# A fitted model's guesses for known or invented materials (not simulated directly)

SiS2 [P21/c], Si on S's site / ML-r²SCAN+rVV10 with HSE06 band edges (remark: further charges may be stable) / (0/1−) acceptor level above the valence band 2.8 eV
amorphous 66SiO₂·30.9SrO·3.1B₂O₃ / ML-r²SCAN+rVV10 (remark: a learned potential made the glass) / gravimetric density 3.0 g/cm³
BiCu₂V [#14], (111) face / ML-r²SCAN / surface energy σ 0.7 J/m2
B₄H₁₆LiSc [#37], (010) face / ML-r²SCAN / surface energy σ 0.0 J/m2
amorphous Hf₀.₈₃Si₀.₁₇O₁.₀₂₁N₀.₆₅₃ / ML-r²SCAN+rVV10 (remark: a learned potential made the glass) / formation energy relative to the pure elements -2.8 eV atom⁻¹
MnPd₄Zn [#12], (001) face / ML-GGA-PBEsol / work function Φ 4.7 eV
In [P63/mmc], (10-10) surface / ML-r²SCAN / surface energy σ 0.4 J/m2
film of RuAl on InAlAs₂(001) / ML-r²SCAN / energy per unit interface area 1.0 J/m2
ClDyMoO₄ [#12], Cl antisite on the Dy site, growth conditions most conducive to defect formation / ML-r²SCAN with HSE06 band edges (remark: further charges may be stable) / defect formation enthalpy with the Fermi energy at midgap 4.1 eV
CaO₃Zr [#62], (011) face / ML-r²SCAN+rVV10 / E_vac − E_VBM 5.6 eV
orthorhombic Si₂N₂O(010)/trigonal MgO₂H₂(0001) interface / ML-r²SCAN+rVV10 (remark: this method failed a lab check) / work of separation 1.3 J/m2
film of Sc on 4H-SiC(0001̄) / ML-r²SCAN / energy per unit interface area -0.9 J/m2
Au₆Sb₂ScY [#161] / ML-HSE / estimated energy band gap 0.0 eV
LaLuO₃ [#5] / ML-r²SCAN / high-frequency dielectric constant 4.1
InₓAl₁₋ₓN (x = 0.125)/AlₓGa₁₋ₓN (x = 0.5) interface, (101̄0) orientation, at the in-plane lattice constant of Al₀.₅₆₂₅Ga₀.₄₃₇₅N / ML-HSE06 + SOC (remark: this method failed a lab check) / valence band step from Al₀.₅Ga₀.₅N to In₀.₁₂₅Al₀.₈₇₅N -0.1 eV
amorphous Sb₃₈Te₆₂ / ML-r²SCAN with HSE06's shift (remark: a learned potential made the glass; this method failed a lab check) / estimated E_Tauc 0.6 eV
GaSb/CdₓMg₁₋ₓTe (x = 0.8125) interface, (110) orientation, at the in-plane lattice constant of CdTe / ML-HSE06 + SOC (remark: this method failed a lab check) / valence band step from Cd₀.₈₁₂₅Mg₀.₁₈₇₅Te to GaSb 1.0 eV
S₂SeZn₃ [#9], Ni atom occupying a Zn lattice site / ML-HSE (remark: further charges may be stable) / (0/1−) acceptor level above the valence band 2.0 eV
Hf(0001)/WSSe monolayer (S side down) junction / ML-r²SCAN+rVV10 with HSE06 band edges (remark: this method failed a lab check) / ΦBn 0.8 eV
Ge₆Mn₂Nb₄O₂₄TeW₃ [#9] / ML-r²SCAN+U / bulk modulus B 77 GPa
Pd(111)/PbI₂ monolayer junction / ML-r²SCAN+rVV10 with HSE06 band edges (remark: this method failed a lab check) / ΦBn 0.7 eV
amorphous HfₓZr₁₋ₓO₂ (x = 0.8) on top of 3C-SiC / ML-r²SCAN with hybrid band edges (remark: a learned potential made the glass; this method failed a lab check) / conduction band offset (Hf₀.₈Zr₀.₂O₂ minus 3C-SiC) 2.3 eV
Ac4La5Al5Co6O25 [P4/n] / ML-r²SCAN+U / bulk modulus B 165 GPa
MgO₄SnZn [#91] / ML-r²SCAN (remark: without LO-TO splitting) / highest phonon wavenumber at q = 0 (without LO–TO splitting) 673 1/cm
TaN(112̄0) [P6̄2m] on a cubic Cs₂PtCl₆(100) substrate / ML-r²SCAN+rVV10 with HSE06 band edges (remark: this method failed a lab check) / ΦBn 2.2 eV
KCuFe2S4 [Cc], K migration by the vacancy mechanism, charge: 1, path: the easiest / ML-r²SCAN on a learned potential's paths / activation barrier for hopping 0.5 eV
Cu(111) on ThO2(110) (fluorite structure) / ML-r²SCAN+rVV10 (remark: this method failed a lab check) / work of separation 0.9 J/m2
HgIn₃Zr₂ [#24] / ML-r²SCAN / bulk modulus B 94 GPa
Fm-3m InTe(100) on I4/mmm Hf3Te2(001) / ML-r²SCAN+rVV10 (remark: this method failed a lab check) / work of separation 0.4 J/m2
V4CrGa4 [I4/mmm] / ML-r²SCAN / estimated energy band gap 0.0 eV
film of Pd₅In₃ on In₂AsP(001) / ML-r²SCAN with HSE06 band edges (remark: this method failed a lab check) / ΦBn 0.0 eV
Mo₃SnV₄ [#123] / ML-r²SCAN, from the Fermi surface / mean plasma frequency 3.4 eV